Output of a DFT surrogate for known or invented materials (not first-principles results):

Calculations on Y₃La₇ (space group No. 12) with ML-DFT (r2SCAN) yield a hyperbolic bandwidth of 0.000 eV.
Calculations on Ge6Rh2Pd (space group Fmmm) with ML-DFT (r2SCAN) yield a N(EF) of 0.345 per eV per atom.
Calculations on Sr₂Sc₃In₁₀Ni₄Pd₂ (space group No. 123) with ML-DFT (r2SCAN) yield an ε″ (interband, 0.5 eV) of 66.
With ML-DFT (r2SCAN), we obtain for SrH₂Zn₅ (space group No. 71) a 633 nm reflectance of 62.6 %.
Calculations on MgCr₂Pd₉ (space group No. 123) with ML-DFT (r2SCAN) yield a volume-normalized absorption cross section of a small nanosphere in water (400–700 nm) of 16.4 μm²/μm³.
Calculations on Rh2ICl5 (space group Pm) with ML-r2SCAN+rVV10 shifted to the HSE06 gap yield a long-wavelength refractive index of 2.42.
Calculations on CsCdRhCl₆ (space group No. 149) with ML-r2SCAN+rVV10 yield a mean atomic volume of 30.9 A^3/atom.
With ML-DFT (r2SCAN), we obtain for SrY₂O₄ (space group No. 62) a maximum phonon wavenumber of 626 cm^-1.